Approximate values from a learned model for materials that may not exist (not first-principles results)

| compound | symmetry | functional | estimated direct band gap [eV] |
|---|---|---|---|
| Cs2NaCeBr6 | Fm-3m | ML-HSE | 4.46 |